However they are worded, all statements below give machine-learned estimates of the named method's results, not calculations or measurements. Some random noise has been added.

Using ML-estimated HSE06, we find that the defect-pair binding energy for the 1NN complex of interstitial Pt with the O_Si substitutional defect in silicon (remark: all defects neutral) is 2.16 eV.
What does ML-estimated HSE06 give for the pair binding energy (energy of the isolated neutral defects minus that of the neutral pair) of a defect pair in germanium with a single Ru interstitial next to the Cl_i defect? about 0.6 eV.
We report the ML-estimated HSE06 overall binding energy for a cluster of one Al and three As substituted next to a vacancy in Si (remark: all defects neutral) as 6.90 eV.
Density functional theory with ML-estimated HSE06 puts the defect binding energy (pair and separate parts all uncharged, positive means bound) for the Sn_Si substitutional defect next to Mg on the Si sublattice in SiGe (F-43m) at about 0.3 eV.
ML-estimated HSE06 puts the cumulative binding energy for the SbP2V complex in Si (Fd-3m) (remark: all defects neutral) at 4.78 eV.
Method: ML-estimated HSE06; property: neutral-pair binding energy; structure: the nearest-neighbour configuration of a single Cl interstitial and one Mn atom in an interstitial position in germanium; value: 0.6 eV.
For interstitial Ag attached to a monovacancy with one In substituted in its first shell in Ge (Fd-3m), the ML-estimated HSE06 sequential binding energy (energy with which the preformed neutral cluster holds one further neutral interstitial) is 3.3 eV.
We consider an extra Fe atom between lattice sites in the first coordination shell of the Bi_Ge substitutional defect in SiGe, ordered as zinc blende (the real alloy is random), for which the ML-estimated HSE06 pair dissociation energy (energy needed to split the neutral pair into isolated neutral defects) is 0.1 eV.
For the neutral-state binding energy for the Zn-on-Ge substitution as a nearest neighbour of a single Co interstitial in germanium, the ML-estimated HSE06 value is about 1.22 eV.
Method: ML-estimated HSE06; property: neutral-pair binding energy; structure: germanium with one Zr atom in an interstitial position sitting right next to Be substituting for Ge; value: 1.9 eV.
We report the ML-estimated HSE06 trapping energy (energy released when the neutral cluster binds one more neutral interstitial) for the complex formed when the Mo interstitial joins a dopant-vacancy complex of composition In2V in Ge (Fd-3m) as 1.7 eV.
This section concerns SiGe, ordered as zinc blende (the real alloy is random) with Ta at a site normally held by Si sitting right next to S at a site normally held by Si (remark: all defects neutral), whose defect-pair binding energy in ML-estimated HSE06 is 1.0 eV.
Note on the SnZnV cluster in Si (remark: all defects neutral): cumulative binding energy with ML-estimated HSE06 is about 3.1 eV.
We report the ML-estimated HSE06 neutral-pair binding energy for an interstitial Mo atom adjacent to substitutional Cd in silicon as about 1.83 eV.
Property: pair dissociation energy (energy needed to split the neutral pair into isolated neutral defects); system: the Pd-on-Ge substitution immediately neighbouring substitutional W on the Si site in SiGe, ordered as zinc blende (the real alloy is random); ML-estimated HSE06 value: 0.2 eV.
Our ML-estimated HSE06 estimate of the binding energy for a defect pair in silicon with Re occupying one Si site next to interstitial Zn (remark: all defects neutral) is about 3.3 eV.
